# Machine-learning estimates for known or invented materials (not first-principles results)

crystal & method & remark & result \\
\hline
In0.25Ga0.75Sb/InP on InP(001) & ML-HSE06 + SOC & this method failed a lab check & ΔE$_c$ (InP relative to In$_{0.25}$Ga$_{0.75}$Sb) -0.37 eV \\
interface of ZnS$_{0.125}$Te$_{0.875}$ with In$_{0.5625}$Al$_{0.4375}$As on a (001) CdSe substrate & ML-HSE06 + SOC & this method failed a lab check & ΔE$_c$ (In$_{0.5625}$Al$_{0.4375}$As relative to ZnS$_{0.125}$Te$_{0.875}$) -0.79 eV \\
interface of GaAs with In$_{0.375}$Al$_{0.5625}$Ga$_{0.0625}$As on a (001) InP substrate & ML-HSE06 + SOC & this method failed a lab check & ΔE$_c$ (In$_{0.375}$Al$_{0.5625}$Ga$_{0.0625}$As relative to GaAs) 0.36 eV \\
interface of In$_{0.125}$Al$_{0.875}$N with Al$_{0.3125}$Ga$_{0.6875}$N on a (10$\bar{1}$0) Al$_{0.5}$Ga$_{0.5}$N substrate & ML-HSE06 + SOC & this method failed a lab check & ΔE$_c$ (Al$_{0.3125}$Ga$_{0.6875}$N relative to In$_{0.125}$Al$_{0.875}$N) -0.17 eV \\
interface of Si$_{0.03125}$Ge$_{0.96875}$ with Si$_{0.65625}$Ge$_{0.34375}$ on a (001) Ge$_{0.9}$Sn$_{0.1}$ substrate & ML-HSE06 + SOC & this method failed a lab check & ΔE$_c$ (Si$_{0.65625}$Ge$_{0.34375}$ relative to Si$_{0.03125}$Ge$_{0.96875}$) -0.46 eV \\
interface of In$_{0.1875}$Ga$_{0.8125}$P with In$_{0.0625}$Al$_{0.9375}$As$_{0.9375}$P$_{0.0625}$ on a (110) GaAs substrate & ML-HSE06 + SOC & this method failed a lab check & ΔE$_c$ (In$_{0.0625}$Al$_{0.9375}$As$_{0.9375}$P$_{0.0625}$ relative to In$_{0.1875}$Ga$_{0.8125}$P) -0.10 eV \\
interface of In$_{0.3125}$Al$_{0.3125}$Ga$_{0.375}$As$_{0.3125}$Sb$_{0.6875}$ with InAs$_{0.625}$P$_{0.1875}$Sb$_{0.1875}$ on a (001) GaSb substrate & ML-HSE06 + SOC & this method failed a lab check & ΔE$_c$ (InAs$_{0.625}$P$_{0.1875}$Sb$_{0.1875}$ relative to In$_{0.3125}$Al$_{0.3125}$Ga$_{0.375}$As$_{0.3125}$Sb$_{0.6875}$) -0.71 eV \\
GaN/Mg0.375Cd0.25Zn0.375O on GaN(0001) & ML-HSE06 + SOC & this method failed a lab check & ΔE$_c$ (Mg$_{0.375}$Cd$_{0.25}$Zn$_{0.375}$O relative to GaN) -0.49 eV \\